These calculated values have been blurred a little, so none is exact

Task: estimate the approximate HSE result for indium replacing hafnium paired with niobium replacing hafnium in monoclinic HfO2.
Answer: E_bind for In_Hf^-1 + Nb_Hf^-1 ⇌ (In_Hf-Nb_Hf)^-2 (energy released on pairing) -0.33 eV

Q: What does approximate HSE give for Ge on La's site next to Zr on La's site in hexagonal La2O3 in P-3m1?
A: The E_bind for EF at midgap (energy released on pairing) is 0.42 eV.

Q: What does approximate HSE give for carbon replacing aluminum paired with a vacancy on the aluminum sublattice in sapphire (Al2O3) (remark: C_Al–v_Al(-4) may not be converged; v_Al can rearrange into a lower defect)?
A: The E_bind for C_Al^-1 + V_Al^-3 ⇌ (C_Al-V_Al)^-4 (energy released on pairing) is -0.33 eV.

Q: What does approximate HSE give for nitrogen replacing oxygen paired with a vacancy on the oxygen sublattice in monoclinic Ga2O3?
A: The E_bind for N_O^+1 + V_O^+2 ⇌ (N_O-V_O)^+3 (energy released on pairing) is -0.92 eV.

Q: What does approximate HSE give for zirconium replacing aluminum paired with a vacancy on the nitrogen sublattice in AlN?
A: The E_bind for Zr_Al^0 + V_N^0 ⇌ (Zr_Al-V_N)^0 (energy released on pairing) is 2.65 eV.

Q: What does approximate HSE give for silicon replacing arsenic paired with silicon replacing arsenic in cubic BAs in F-43m?
A: The E_bind for EF at the CBM (energy released on pairing) is -0.55 eV.

Task: estimate the approximate HSE result for carbon replacing nitrogen paired with carbon replacing nitrogen in GaN.
Answer: E_bind for C_N^+1 + C_N^+1 ⇌ (C_N-C_N)^+2 (energy released on pairing) 2.4 eV

Q: What does approximate HSE give for niobium replacing zirconium paired with interstitial fluorine in baddeleyite (ZrO2) (remark: Nb_Zr–F_i(+2) can rearrange into a lower defect; Nb_Zr–F_i(+2) is lower with its parts further apart; Nb_Zr–F_i can rearrange into a lower defect; the host may rearrange around Nb_Zr–F_i(+2); F_i(+1) can rearrange into a lower defect; F_i can rearrange into a lower defect)?
A: The E_bind for Fermi level at the host's own trapped hole's level (energy released on pairing) is -0.49 eV.

Task: estimate the approximate HSE result for fluorine replacing oxygen paired with interstitial fluorine in c-In2O3 (remark: F_i can rearrange into a lower defect).
Answer: E_bind for F_O^+1 + F_i^0 ⇌ (F_O-F_i)^+1 (energy released on pairing) -0.24 eV

Task: estimate the approximate HSE result for Ga on Hf's site next to La on Zr's site in HfZrO4 in Pc (an ordered alloy) (remark: the host may rearrange around Ga_Hf–La_Zr(0)).
Answer: E_bind for neutral defects (energy released on pairing) 1.71 eV

Task: estimate the approximate HSE result for a substitutional gold atom paired with a substitutional carbon atom in Si.
Answer: E_bind for Au_Si^-1 + C_Si^0 ⇌ (Au_Si-C_Si)^-1 (energy released on pairing) 0.82 eV

Task: estimate the approximate HSE result for nitrogen replacing oxygen paired with a vacancy on the oxygen sublattice in InGaZnO4 in P2/m (ordered mixed crystal).
Answer: E_bind for neutral defects (energy released on pairing) 1.05 eV

Task: estimate the approximate HSE result for hafnium replacing germanium paired with a vacancy on the oxygen sublattice in alpha-quartz GeO2.
Answer: E_bind for Hf_Ge^0 + V_O^+2 ⇌ (Hf_Ge-V_O)^+2 (energy released on pairing) 1.05 eV

Q: What does approximate HSE give for Ga on Si's site next to S on C's site in 4H-SiC in P63mc?
A: The E_bind for Ga_Si^-1 + S_C^+2 ⇌ (Ga_Si-S_C)^+1 (energy released on pairing) is 1.12 eV.

Q: What does approximate HSE give for aluminum replacing silicon paired with yttrium replacing hafnium in zircon-type HfSiO4?
A: The E_bind for Al_Si^0 + Y_Hf^-1 ⇌ (Al_Si-Y_Hf)^-1 (energy released on pairing) is 0.17 eV.

Task: estimate the approximate HSE result for a vacancy on the tin sublattice paired with interstitial hydrogen in rutile SnO2 in P42/mnm (remark: the host may rearrange around v_Sn–H_i(0); v_Sn–H_i can rearrange into a lower defect; the host may rearrange around v_Sn(-1); v_Sn can rearrange into a lower defect).
Answer: E_bind for V_Sn^-1 + H_i^+1 ⇌ (V_Sn-H_i)^0 (energy released on pairing) 2.66 eV

Task: estimate the approximate HSE result for boron replacing silicon paired with interstitial hydrogen in low quartz (SiO2) (remark: B_Si–H_i(-2) is lower with its parts further apart; the host may rearrange around B_Si–H_i(-2)).
Answer: E_bind for B_Si^-1 + H_i^-1 ⇌ (B_Si-H_i)^-2 (energy released on pairing) -1.48 eV

Task: estimate the approximate HSE result for a substitutional beryllium atom paired with interstitial hydrogen in C in Fd-3m.
Answer: E_bind for neutral defects (energy released on pairing) 4.49 eV

Q: What does approximate HSE give for aluminum replacing silicon paired with carbon replacing silicon in beta-Si3N4?
A: The E_bind for neutral defects (energy released on pairing) is 0.98 eV.

Task: estimate the approximate HSE result for lithium replacing magnesium paired with nitrogen replacing oxygen in MgO.
Answer: E_bind for Li_Mg^-1 + N_O^-1 ⇌ (Li_Mg-N_O)^-2 (energy released on pairing) -0.59 eV

Task: estimate the approximate HSE result for F on O's site next to Li on Be's site in wurtzite BeO in P63mc.
Answer: E_bind for F_O^-1 + Li_Be^-1 ⇌ (F_O-Li_Be)^-2 (energy released on pairing) -0.3 eV

Task: estimate the approximate HSE result for arsenic replacing silicon paired with gallium replacing silicon in zinc blende SiGe (ordered mixed crystal) (remark: As_Si–Ga_Si(0) can rearrange into a lower defect).
Answer: E_bind for neutral defects (energy released on pairing) 1.78 eV

Q: What does approximate HSE give for a vacancy of Sb next to interstitial H in zinc-blende GaSb in F-43m (remark: v_Sb–H_i can rearrange into a lower defect; v_Sb can rearrange into a lower defect)?
A: The E_bind for V_Sb^+1 + H_i^+1 ⇌ (V_Sb-H_i)^+2 (energy released on pairing) is 1.28 eV.

Task: estimate the approximate HSE result for aluminum replacing scandium paired with fluorine replacing oxygen in cubic Sc2O3.
Answer: E_bind for neutral defects (energy released on pairing) 0.31 eV